Estimates, from a fitted model

# ML-estimated elastic constant C12 [GPa]; ML-estimated compression modulus [gigapascals]; ML-estimated Debye temperature θ_D [K]; ML-estimated room-temperature thermal conductivity [W/(m K)]; ML-estimated fusion temperature [K]
LuPd2B2C: 165 187 320 15.1 2000
Mo3Sb4.44Te2.56: 65 101 270 3.21 1500
Ta0.5Mo0.5: 163 230 320 114 2900
Ti0.3Nb0.7: 117 147 260 15.6 2000
Cu0.86Au0.14 (Fm-3m, No. 225): 128 148 300 233 1200
Zn2P: 47.9 69 330 4.08 1100
CaPt3: 131 166 260 34.4 2000
germanium carbide (GeC): 114 198 740 536 2000
Cr4SiNiB2: 108 208 670 11.3 1800
Zn0.74Fe0.18Mg0.048Mn0.032Al1.99O4 (Fd-3m, No. 227): 173 212 750 7.8 2000
Cr0.9V0.1: 95 182 590 44.8 2000
IrNi4Sn2Yb2: 88 134 240 13.9 1500
CrFeCoSn: 146 161 300 5.4 1400
Be5B2P: 46.6 129 1100 41.2 1800
SnAg: 62 62 190 55 630
Co3CdSb2O9: 121 167 450 4.02 1700
iridium(III) iodide (IrI3) (P6_3/mcm, No. 193): 17.0 21.7 120 1.95 820
La1.87Sr0.13CuO4: 89 136 420 3.03 2000
ZrSc3Au12: 113 140 210 25.9 1600
Rb0.02Cs0.98Cl: 9.1 18.0 170 0.82 900
Nb0.94Hf0.06C0.964: 125 297 750 42.8 3600
Ba5Zn2: 8.8 13.0 130 8.6 800
Si7Co0.25Ru2.75: 119 188 590 9.2 1700
VSi: 98 176 650 22.4 2000